Ag$_{2}$In$_{2}$SeTe$_{3}$ in C2
functional: ML-r²SCAN and r²SCAN+rVV10
lattice contribution to the permittivity ε$_{latt}$: 2.6

InU$_{3}$O$_{10}$ in P-1
functional: ML-r²SCAN+U
lattice contribution to the permittivity ε$_{latt}$: 15

BaMnTa$_{2}$O$_{8}$ in C2/m
functional: ML-r²SCAN+U and HSE06
lattice contribution to the permittivity ε$_{latt}$: 12

PO(InO$_{3}$) in P2$_{1}$/c
functional: ML-r²SCAN+U and HSE06
lattice contribution to the permittivity ε$_{latt}$: 6